Machine-learning estimates, not calculations

We ran estimated r2SCAN+rVV10 on the Cmcm MgTi2O5(110)/Pmc21 AlInN2(010) [wurtzite (10-10)] interface and found that its work of separation is 2.1 J/m².

When Fm-3m Au(100) on Im-3m Na(111) is calculated with estimated r2SCAN+rVV10, the work of separation is 1.78 J/m².

We ran estimated r2SCAN+rVV10 on Imm2 Cu2GeTe3(101) on P-62m CaAgP(0001) (remark: this method failed a lab check: work of separation) and found that its work of separation is 0.89 J/m².

We ran estimated r2SCAN+rVV10 on the Fm-3m Ir(100)/R-3m CuRhO2(10-14) interface (remark: this method failed a lab check: work of separation) and found that its work of separation is 2.97 J/m².

When the I4/mmm CaO2(001)/P42/mnm SnO2(100) interface is calculated with estimated r2SCAN+rVV10, the work of separation is 0.72 J/m².

When P-3m1 PtTe2(0001) on R-3m CuRhO2(10-14) is calculated with estimated r2SCAN+rVV10 (remark: this method failed a lab check: work of separation), the work of separation is 0.85 J/m².

We ran estimated r2SCAN+rVV10 on the I-42d ZnGeP2(101)/Pnnm RuAs2(001) interface and found that its work of separation is 1.58 J/m².

When the P21/m TaSe3(10-2)/P6/mmm YSi2(11-20) interface is calculated with estimated r2SCAN+rVV10, the work of separation is 0.76 J/m².

We ran estimated r2SCAN+rVV10 on the Fm-3m Cu(111)/P63/mmc Mg(10-10) interface and found that its work of separation is 2.29 J/m².

When the Pm-3m NiAl(111)/Pnma SnSe(100) interface is calculated with estimated r2SCAN+rVV10 (remark: this method failed a lab check: work of separation), the work of separation is 1.47 J/m².

When the P6/mmm LaCu2(0001)/I41/a BaWO4(101) interface is calculated with estimated r2SCAN+rVV10 (remark: this method failed a lab check: work of separation), the work of separation is 0.74 J/m².

We ran estimated r2SCAN+rVV10 on the P-3m1 Ta2C(0001)/R-3m LiCoO2(10-14) interface (remark: this method failed a lab check: work of separation) and found that its work of separation is 3.85 J/m².

We ran estimated r2SCAN+rVV10 on the Fd-3m YRh2(111)/Pm-3m VRh3(110) interface and found that its work of separation is 4.53 J/m².

We ran estimated r2SCAN+rVV10 on the Pm-3m CoGa(110)/P42/mnm MoO2(101) interface and found that its work of separation is 1.81 J/m².

We ran estimated r2SCAN+rVV10 on V(110)/HfSi(111) (remark: this method has passed no lab check, and failed one on pairs that react) and found that its work of separation is 4.13 J/m².

When the I4/mcm Ba3TiS5(001)/Ima2 Sr2In2O5(100) interface is calculated with estimated r2SCAN+rVV10, the work of separation is 1.96 J/m².